Calculated results with some random noise added

[approximate HSE06] monoclinic HfO2 (space group P21/c), F_i defect in the first coordination shell of substitutional Sc on the Hf site (remark: Sc_Hf–F_i can rearrange into a lower defect; F_i can rearrange into a lower defect): pair binding energy for a Fermi level at mid-gap = -0.17 eV
[approximate HSE06] wurtzite GaN, complex of a Ca atom occupying a Ga site and a Ga interstitial: binding energy (positive if they attract) (Ca_Ga(-1) + Ga_i(+1) → Ca_Ga–Ga_i(0)) = 1.23 eV